A fitted model's guesses for materials that may not exist (not first-principles results)

With ML-DFT-r2SCAN, we obtain for the (100) surface of Zn(BrO3)2 (Fdd2) a surface formation energy of 0.33 J/m^2. Calculations on SrIrF6 (#148) with ML-DFT-r2SCAN yield an estimated bandgap of 0.47 eV. Calculations on Hf2Zr2Ru2PdPtSb4 (#25) with ML-DFT-r2SCAN yield a formation energy of -0.91 eV/atom. Calculations on the Ba0.5Pb0.5Sn0.5Ti0.5O3/LaSc0.5Lu0.5O3 interface (substrate: SrTiO3(001)) with an ML model of a dielectric-dependent hybrid with spin–orbit coupling (remark: this method failed a lab check) yield a valence band step from LaSc0.5Lu0.5O3 to Ba0.5Pb0.5Sn0.5Ti0.5O3 of 0.00 eV. With ML-r2SCAN+U, we obtain for Al2Pt2O7 (#2) a B0 of 208 GPa. Calculations on a trigonal GeO2 (10-11)/1:2 ordered perovskite Ba3MgNb2O9 (01-11) heterostructure with ML-r2SCAN+rVV10 with HSE06 band edges yield a valence band step from Ba3MgNb2O9 to GeO2 of -1.29 eV. Calculations on ZrNi5As2 (#71) with ML-DFT-r2SCAN yield a shear modulus of 68 GPa. Calculations on Ge/Hg0.4375Zn0.5625S on GaAs(001) with ML-HSE06 with spin–orbit coupling (remark: this method failed a lab check) yield a conduction band step from Ge to Hg0.4375Zn0.5625S of -0.53 eV. Calculations on SrLaMgSbO6 (#7) with ML-DFT-r2SCAN (remark: without LO-TO splitting) yield a highest-frequency Γ mode without LO–TO splitting of 715 cm⁻¹. With an ML model of a dielectric-dependent hybrid with spin–orbit coupling, we obtain for YInO3/YGa0.25Lu0.75O3 on KTa0.25Nb0.75O3(001) (remark: this method failed a lab check) a valence band step from YGa0.25Lu0.75O3 to YInO3 of -0.23 eV. With ML-DFT-r2SCAN, we obtain for the (10-10) facet of SrPdSb (#194) an energy of nitrogen adsorption with the regularized-restored SCAN (r²SCAN) functional of 0.82 eV. Calculations on the (10-10) facet of SrRu2S6 (#193) (from the bulk band edges) with ML-DFT-r2SCAN yield an ionisation energy of 5.11 eV. Calculations on the In0.5Ga0.5As/In0.375Al0.625As0.4375Sb0.5625 interface (substrate: GaAs(001)) with ML-HSE06 with spin–orbit coupling (remark: this method failed a lab check) yield a valence band step from In0.375Al0.625As0.4375Sb0.5625 to In0.5Ga0.5As of -0.44 eV. Calculations on the (332) facet of Ta2Si (ditantalum silicide) (#140) with ML-DFT-PBEsol yield a surface formation energy of 2.92 J/m^2. With ML-DFT-r2SCAN, we obtain for PtSb2S4 (#2) a directionally averaged lattice thermal conductivity κl at 300 K for a monoisotopic composition (Peierls–Boltzmann equation, r2SCAN) of 3.6 W/(m K). Calculations on BaNiIn5 (#123) with ML-DFT-r2SCAN yield an ωp of 4.90 eV.